Estimates for ideal, clean interfaces

{"compound": "Cmcm YSi(111) on P63/mmc MnAs(10-10)", "method": "surrogate r²SCAN+rVV10", "work of separation [J m-2]": 1.7}
{"compound": "tetragonal LaOBr (001) covered by trigonal MgI₂ (0001)", "method": "surrogate r²SCAN+rVV10", "work of separation [J m-2]": 0.2}
{"compound": "I4/mmm Ba4Sb2O(001) on I-42m Ag2ZnSnS4(001)", "method": "surrogate r²SCAN+rVV10", "work of separation [J m-2]": 1.4}
{"compound": "Pnma PtGe(001) on I-42m Cu2CdSiTe4(103)", "method": "surrogate r²SCAN+rVV10", "remark": "this method failed a lab check: work of separation", "work of separation [J m-2]": 1.1}
{"compound": "rhombohedral RbHoO₂ (101̄1) covered by orthorhombic Y₃Ge₄ (001)", "method": "surrogate r²SCAN+rVV10", "remark": "this method failed a lab check: work of separation", "work of separation [J m-2]": 1.1}
{"compound": "tetragonal CuAlSe₂ (101) covered by cubic NbRh₃ (100)", "method": "surrogate r²SCAN+rVV10", "remark": "this method failed a lab check: work of separation", "work of separation [J m-2]": 2.2}
{"compound": "cubic DyH₂ (110) covered by cubic Nb (110)", "method": "surrogate r²SCAN+rVV10", "work of separation [J m-2]": 2.2}
{"compound": "R-3m PtTe(0001) on Pm-3m YPd3(100)", "method": "surrogate r²SCAN+rVV10", "work of separation [J m-2]": 1.9}
{"compound": "cubic Ca₃SnO (100) covered by cubic InSb (100)", "method": "surrogate r²SCAN+rVV10", "work of separation [J m-2]": 1}
{"compound": "hexagonal CrSb (101̄0) covered by hexagonal YSi₂ (101̄0)", "method": "surrogate r²SCAN+rVV10", "work of separation [J m-2]": 1.5}
{"compound": "Cmc21 Rb2S3(100) on Pnma YF3(010)", "method": "surrogate r²SCAN+rVV10", "work of separation [J m-2]": 0.5}
{"compound": "tetragonal MgH₂ (101) covered by hexagonal CaIn₂P₂ (0001)", "method": "surrogate r²SCAN+rVV10", "work of separation [J m-2]": 0.9}
{"compound": "tetragonal Cu₂WS₄ (001) covered by tetragonal ZnAl₂Te₄ (100)", "method": "surrogate r²SCAN+rVV10", "work of separation [J m-2]": 0.2}
{"compound": "cubic Ta (111) covered by hexagonal NbB₂ (0001)", "method": "surrogate r²SCAN+rVV10", "work of separation [J m-2]": 5}
{"compound": "cubic InSb (110) covered by tetragonal FeNi (100)", "method": "surrogate r²SCAN+rVV10", "remark": "this method failed a lab check: work of separation", "work of separation [J m-2]": 1.9}
{"compound": "Pm-3m SrTl(111) on I4/mmm KAgO(101)", "method": "surrogate r²SCAN+rVV10", "remark": "this method failed a lab check: work of separation", "work of separation [J m-2]": 0.8}
{"compound": "cubic Li₂O (111) covered by orthorhombic LaRhO₃ (110)", "method": "surrogate r²SCAN+rVV10", "work of separation [J m-2]": 1.1}
{"compound": "Pnma Pt3Ge2(100) on Fm-3m Yb(111)", "method": "surrogate r²SCAN+rVV10", "work of separation [J m-2]": 3.8}
{"compound": "cubic InSb (110) covered by rhombohedral RbNdS₂ (101̄4)", "method": "surrogate r²SCAN+rVV10", "work of separation [J m-2]": 0.4}
{"compound": "cubic ZnTe (110) covered by cubic MgS (100)", "method": "surrogate r²SCAN+rVV10", "work of separation [J m-2]": 0.2}
{"compound": "hexagonal AlB₂ (101̄2) covered by monoclinic NbAs₂ (201̄)", "method": "surrogate r²SCAN+rVV10", "work of separation [J m-2]": 2}
{"compound": "tetragonal SnO₂ (101) covered by orthorhombic PtO₂ (110)", "method": "surrogate r²SCAN+rVV10", "work of separation [J m-2]": 1.9}
{"compound": "P-3m1 Ta2C(0001) on Pnnm Zr2Se(010)", "method": "surrogate r²SCAN+rVV10", "work of separation [J m-2]": 3.6}
{"compound": "tetragonal Cs₂HgO₂ (101) covered by tetragonal IrO₂ (100)", "method": "surrogate r²SCAN+rVV10", "remark": "this method failed a lab check: work of separation", "work of separation [J m-2]": 0.6}